- amorphous Si0.9Sr0.1O1.9 on top of GaN: ML-r2SCAN with hybrid band edges (remark: a learned potential made the glass; this method failed a lab check) conduction band discontinuity (Si0.9Sr0.1O1.9 minus GaN) 3.65 eV
- amorphous Hf0.6Y0.4O1.54N0.17 on top of GaAs: ML-r2SCAN with hybrid band edges (remark: a learned potential made the glass; this method failed a lab check) conduction band discontinuity (Hf0.6Y0.4O1.54N0.17 minus GaAs) 1.87 eV
- amorphous Be0.6Mg0.4O0.73N0.18 on top of InGaAs2: ML-r2SCAN with hybrid band edges (remark: a learned potential made the glass; this method failed a lab check) conduction band discontinuity (Be0.6Mg0.4O0.73N0.18 minus InGaAs2) 2.89 eV
- amorphous Hf0.7Sm0.3O1.59N0.18 on SiGe: ML-r2SCAN with hybrid band edges (remark: a learned potential made the glass; this method failed a lab check; 4f levels left out) conduction band discontinuity (Hf0.7Sm0.3O1.59N0.18 minus SiGe) 1.91 eV
- amorphous SiO0.8N0.8 on top of 3C-SiC: ML-r2SCAN with hybrid band edges (remark: a learned potential made the glass; this method failed a lab check) conduction band discontinuity (Si1O0.8N0.8 minus 3C-SiC) 3.20 eV
- amorphous Sm2O3 on monolayer MoS2: ML-r2SCAN with hybrid band edges (remark: a learned potential made the glass; this method failed a lab check; 4f levels left out) conduction band discontinuity (Sm2O3 minus MoS2) 3.20 eV
- amorphous La0.9Ta0.1O0.97N0.42 on top of GaN: ML-r2SCAN with hybrid band edges (remark: a learned potential made the glass; this method failed a lab check) conduction band discontinuity (La0.9Ta0.1O0.97N0.42 minus GaN) 0.86 eV
- amorphous Ga0.6Si0.4O1.7 on top of GaN: ML-r2SCAN with hybrid band edges (remark: a learned potential made the glass; this method failed a lab check) conduction band discontinuity (Ga0.6Si0.4O1.7 minus GaN) 1.66 eV
- amorphous Sc0.7Y0.3O1.5 on top of single-layer MoS2: ML-r2SCAN with hybrid band edges (remark: a learned potential made the glass; this method failed a lab check) conduction band discontinuity (Sc0.7Y0.3O1.5 minus MoS2) 3.16 eV
- amorphous Si0.7Sn0.3O2 on top of GaN: ML-r2SCAN with hybrid band edges (remark: a learned potential made the glass; this method failed a lab check) conduction band discontinuity (Si0.7Sn0.3O2 minus GaN) 1.14 eV
- amorphous Ca2Y2O5 on top of GaN: ML-r2SCAN with hybrid band edges (remark: a learned potential made the glass; this method failed a lab check) conduction band discontinuity (Ca2Y2O5 minus GaN) 1.29 eV
- amorphous Y0.7Ca0.3O2.2 on monolayer WSe2: ML-r2SCAN with hybrid band edges (remark: a learned potential made the glass; this method failed a lab check) conduction band discontinuity (Y0.7Ca0.3O2.2 minus WSe2) 2.55 eV
- amorphous Ba0.9In0.1O1.05 on 4H-SiC: ML-r2SCAN with hybrid band edges (remark: a learned potential made the glass; this method failed a lab check) conduction band discontinuity (Ba0.9In0.1O1.05 minus 4H-SiC) -0.56 eV
- amorphous Sm0.9Si0.1O1.13N0.28 on top of GaN: ML-r2SCAN with hybrid band edges (remark: a learned potential made the glass; this method failed a lab check; 4f levels left out) conduction band discontinuity (Sm0.9Si0.1O1.13N0.28 minus GaN) 1.20 eV
- amorphous Mg0.7Be0.3Se on top of GaN: ML-r2SCAN with hybrid band edges (remark: a learned potential made the glass; this method failed a lab check) conduction band discontinuity (Mg0.7Be0.3Se1 minus GaN) 1.27 eV
- amorphous Si0.8Zr0.2O2 on top of 4H-SiC: ML-r2SCAN with hybrid band edges (remark: a learned potential made the glass; this method failed a lab check) conduction band discontinuity (Si0.8Zr0.2O2 minus 4H-SiC) 2.38 eV